Estimated by a model fitted to DFT

formula, method, remark, work of separation [J/m²]
MgPd(100)/CrO₂(110), ML-r2SCAN+rVV10, -, 2.93
Hf(0001)/SrMoO₄(001), ML-r2SCAN+rVV10, this method failed a lab check: a work of adhesion's change between two substrates, 2.26
Tl(0001)/WSi₂(110), ML-r2SCAN+rVV10, "this method has passed no lab check, and failed one on pairs that react", 1.51
ThTe(110)/VN(100), ML-r2SCAN+rVV10, -, 1.77